Predictions of a model fitted to DFT for known or invented materials (not first-principles results)

cubic LaN(100) on hexagonal CdSe(10-10) by ML-r2SCAN+rVV10 (remark: this method failed a lab check) → work of separation 0.77 J/m^2
Co2PdNiSi2 (space group P4mm) by ML-HSE06 → estimated band gap 0.00 eV
Ra3La2O6 (space group I4/mmm, no. 139) by ML-HSE06 → estimated band gap 3.60 eV
CaCo3(P2O7)2 (space group P21/c, no. 14) by ML-r2SCAN+U and HSE06 → static dielectric constant κ 8.0
sodium ozonide (NaO3) (space group Imm2, no. 44) by ML-r2SCANh (remark: without LO-TO splitting) → maximum zone-center phonon frequency (no LO-TO splitting) 1106 cm⁻¹
Ni5GeSi (space group P63cm, no. 185) by ML-r2SCAN → estimated band gap 0.00 eV
Ni3Si9B36C (space group R3m, no. 160), temperature: 300 K by ML-r2SCAN → lattice contribution to thermal conductivity in the isotopically pure limit 14.1 W/m-K
cubic BeTe(110) covered by tetragonal MgF2(101) by ML-r2SCAN+rVV10 with HSE06 band edges → valence band step from BeTe to MgF2 -6.31 eV
KSr2Zn3 (space group Cmcm, no. 63) by ML-r2SCAN → estimated band gap 0.00 eV
Sr3In7Sn4 (space group C2/m, no. 12) by ML-r2SCAN → bulk modulus K 40.1 GPa
lithium cobalt dioxide (LiCoO2) (space group R-3m, no. 166), temperature: 300 by ML-r2SCAN → isotopically pure average lattice thermal conductivity at 300 K (r2SCAN, BTE) 30.4 W/m-K
KCd4AsP2 (0001) surface (space group R-3m, no. 166), from the bulk band edges by ML-HSE06 → ionization potential (IP) 2.03 eV
film of IrGa on 6H-SiC(0001) by ML-r2SCAN → interface energy per unit area 0.98 J/m^2
Zr4PtAu3 (space group Cm, no. 8) by ML-r2SCAN → shear modulus μ 39.2 GPa
YF3(010) with an Os(0001) overlayer by ML-r2SCAN+rVV10 with HSE06 band edges → barrier height ΦBn 4.05 eV
monolayer GaTe on CoSi2(111) by ML-r2SCAN+rVV10 with HSE06 band edges (remark: this method failed a lab check) → barrier height ΦBn 1.27 eV